Estimated by a model fitted to DFT

Q: What does surrogate HSE06 give for Be on Hf's site next to interstitial Li in monoclinic HfO2 [P21/c]?
A: The binding energy associated with Be_Hf(-2) + Li_i(+1) → Be_Hf–Li_i(-1) is 1.81 eV.

Q: What does ML-HSE06 give for a single Be atom replacing Al in the first coordination shell of Br substituting for O in corundum (Al2O3)?
A: The binding energy of the complex formed via Be_Al(-1) + Br_O(+1) → Be_Al–Br_O(0) is 1.49 eV.

Task: estimate the estimated HSE06 result for the As_O substitutional defect directly beside substitutional Na on the Sn site in alpha-SnO [P4/nmm].
Answer: pair binding energy at total charge 0 0.64 eV

Q: What does estimated HSE06 give for Zn at a site normally held by W and the Lu-on-W substitution side by side in 2H-WSe2 [P63/mmc]?
A: The binding energy for E_F pinned at the conduction band's bottom is -1.11 eV.

Q: What does ML-estimated HSE06 give for a nearest-neighbor pair of a Cu interstitial and N in place of one O atom in bixbyite In2O3?
A: The binding energy (positive if they attract) (between neutral defects) is 1.67 eV.

Task: estimate the estimated HSE06 result for an Ag_Si substitution next to an extra, interstitial Cr atom in silicon (remark: shallow levels aren't counted).
Answer: +1/0 level relative to the VBM 0.41 eV

Task: estimate the estimated HSE06 result for a N_i interstitial beside Nb at a Zr site in monoclinic ZrO2 [P21/c].
Answer: fixed-charge binding energy (q = +2) 0.02 eV

Q: What does surrogate HSE06 give for a nearest-neighbor pair of Zn on the Ge site and Ga substituting for Ge in rutile GeO2 [P42/mnm] (remark: shallow levels aren't counted)?
A: The depth of the 0/-1 level below the CBM is 3.1 eV.

Task: estimate the ML-estimated HSE06 result for a nearest-neighbor pair of a Ti atom occupying a Ga site and a Ge atom occupying an In site in InGaZnO4 [P2/m] (an ordered alloy).
Answer: binding energy (positive if they attract) (Ge_In(+1) + Ti_Ga(+1) → Ge_In–Ti_Ga(+2)) -0.25 eV

Task: estimate the ML-estimated HSE06 result for the Al_C-Be_Si complex in 4H-SiC.
Answer: binding energy of the neutral pair 3.19 eV

Task: estimate the estimated HSE06 result for Ca_Ga–V_Ga pair in the -4 charge state in GaP [F-43m] (zinc-blende).
Answer: migration barrier 2.27 eV

Q: What does ML-estimated HSE06 give for a complex of silver substituting for gallium and a manganese interstitial in wurtzite GaN [P63mc] (remark: shallow levels aren't counted)?
A: The ε(+2/+1) referenced to the valence band edge is 0.21 eV.

Q: What does estimated HSE06 give for a complex of a germanium atom occupying a lanthanum site and a chromium atom at an interstitial site in hexagonal La2O3 [P-3m1] (remark: shallow levels aren't counted)?
A: The location of ε(+2/+1) above the valence band edge is 3.1 eV.

Q: What does ML-predicted HSE06 give for the nearest-neighbour pair of a single Sc atom replacing Ga and Se at a site normally held by O in monoclinic Ga2O3 (remark: shallow levels aren't counted)?
A: The E_C − ε(+2/0) is 2.67 eV.

Q: What does surrogate HSE06 give for a complex of As at a site normally held by Si and the Ge_Hf substitutional defect at nearest-neighbour separation in hafnon, HfSiO4?
A: The binding energy of the complex formed via As_Si(+1) + Ge_Hf(0) → As_Si–Ge_Hf(+1) is 0.21 eV.

Q: What does surrogate HSE06 give for a complex of a W atom occupying a Ga site and an extra, interstitial Cl atom in zinc-blende GaAs (remark: shallow levels aren't counted)?
A: The ε(+2/+1) above the valence band maximum is 0.4 eV.

Task: estimate the ML-predicted HSE06 result for a vacant Ge site paired with a C atom at an interstitial site in diamond-cubic Ge [Fd-3m].
Answer: binding energy (positive if they attract) (v_Ge(-1) + C_i(0) → v_Ge–C_i(-1)) 2.57 eV

Q: What does estimated HSE06 give for the 1NN complex of the N_O substitutional defect with a single Zn atom replacing Si in α-quartz SiO2?
A: The binding energy (positive if they attract) (N_O(0) + Zn_Si(-2) → N_O–Zn_Si(-2)) is 0.02 eV.

Q: What does ML-predicted HSE06 give for a complex of Si replacing a Ti atom and Y at a Ti site in anatase TiO2?
A: The binding energy (positive if they attract) (Si_Ti(0) + Y_Ti(0) → Si_Ti–Y_Ti(0)) is 0.34 eV.

Q: What does surrogate HSE06 give for La at a site normally held by Sn next to Y at a site normally held by Sn in rutile SnO2?
A: The equilibrium binding energy at mid-gap is -0.25 eV.

Task: estimate the surrogate HSE06 result for Na on Mg's site next to interstitial F in MgO [Fm-3m] (remark: shallow levels aren't counted).
Answer: +1/0 level below the conduction band minimum 6.42 eV

Q: What does ML-predicted r2SCAN give for diffusing C interstitials [-2] in zinc-blende GaSb?
A: The energy barrier for diffusion (excluding formation) is 0.83 eV.

Task: estimate the estimated HSE06 result for the nearest-neighbour configuration of S substituting for As and a single Y atom replacing B in zinc-blende BAs.
Answer: E_B (neutral) 0.92 eV

Q: What does ML-estimated HSE06 give for the Ni-on-Al substitution next to Sr occupying one Al site in wurtzite AlN [P63mc]?
A: The neutral binding energy is 0.71 eV.